Estimated by a model fitted to DFT

crystal & theory & remark & result \\
\hline
rhombohedral PdCoO2(0001)/tetragonal LaOCl(001) interface & surrogate r2SCAN+rVV10 & this method failed a lab check: work of separation & work of separation per unit area 1.1 J/m2 \\
hexagonal Mo2GaC(0001)/rhombohedral MgTiO3(01-12) interface & surrogate r2SCAN+rVV10 & this method failed a lab check: work of separation & work of separation per unit area 2.3 J/m2 \\
Al(111) deposited on diamond-structured C(001) & surrogate r2SCAN+rVV10 & this method failed its lab check & interface separation energy 2.8 J/m2 \\
Ir(001) on YPO4(100) (zircon structure) & surrogate r2SCAN+rVV10 & this method failed a lab check: a work of adhesion's change between two substrates & interface separation energy 1 J/m2 \\
hexagonal SrPd5(11-21)/bcc Mo(110) interface & surrogate r2SCAN+rVV10 & - & work of separation per unit area 3.9 J/m2 \\
trigonal SiTe2(0001)/tetragonal Si3Ge(210) [diamond structure (310)] interface & surrogate r2SCAN+rVV10 & this method failed a lab check: work of separation & work of separation per unit area 1.2 J/m2 \\
cubic BaSnO3(100)/rhombohedral Al4C3(0001) interface & surrogate r2SCAN+rVV10 & - & work of separation per unit area 1.8 J/m2 \\
Fm-3m Rh(111) on Im-3m Li(110) & surrogate r2SCAN+rVV10 & - & work of separation per unit area 2.7 J/m2 \\
R-3m LiPb(10-11) on P4/nmm BaHI(001) & surrogate r2SCAN+rVV10 & this method failed a lab check: work of separation & work of separation per unit area 0.3 J/m2 \\
Im-3m V(110) on I41/amd Mo2N(001) & surrogate r2SCAN+rVV10 & - & work of separation per unit area 5 J/m2 \\
P4/mmm TaRu(101) on C2/m NbSb2(001) & surrogate r2SCAN+rVV10 & - & work of separation per unit area 3.6 J/m2 \\
rock-salt TbAs(100)/cubic Ir(111) interface & surrogate r2SCAN+rVV10 & - & work of separation per unit area 2.9 J/m2 \\
cubic ScAl3(110)/SnSe(010) [Cmcm] interface & surrogate r2SCAN+rVV10 & this method failed a lab check: work of separation & work of separation per unit area 1.1 J/m2 \\
bcc Mo(111)/cubic TbHg(110) interface & surrogate r2SCAN+rVV10 & - & work of separation per unit area 3.1 J/m2 \\
trigonal Ti2O(01-11)/trigonal Sb2Te(0001) interface & surrogate r2SCAN+rVV10 & - & work of separation per unit area 1.6 J/m2 \\
hexagonal PtSb(10-10)/cubic ScPt(110) interface & surrogate r2SCAN+rVV10 & - & work of separation per unit area 2.2 J/m2 \\
Pb(001) deposited on WSi2(001) & surrogate r2SCAN+rVV10 & this method has passed no lab check, and failed one on pairs that react & interface separation energy 1.5 J/m2 \\
Fm-3m K2S(111) on Fm-3m PbSe(100) & surrogate r2SCAN+rVV10 & - & work of separation per unit area 0.4 J/m2 \\
hexagonal Ta2AlC(0001)/Heusler Co2MnSn(110) interface & surrogate r2SCAN+rVV10 & - & work of separation per unit area 4.7 J/m2 \\
cubic RbMnF3(100)/spinel ZnCr2O4(100) interface & surrogate r2SCAN+rVV10 & - & work of separation per unit area 1.4 J/m2 \\
hexagonal Ti5Si3(10-10)/tetragonal MnIr(112) interface & surrogate r2SCAN+rVV10 & - & work of separation per unit area 4.7 J/m2 \\
SnSe(100) [Pnma]/orthorhombic BaH2(001) interface & surrogate r2SCAN+rVV10 & - & work of separation per unit area 0.5 J/m2 \\
bcc Li(100)/orthorhombic Cu3Sn(001) interface & surrogate r2SCAN+rVV10 & - & work of separation per unit area 1.8 J/m2 \\
cubic SrMg(110)/tetragonal Ta2Ni(110) interface & surrogate r2SCAN+rVV10 & - & work of separation per unit area 2.4 J/m2 \\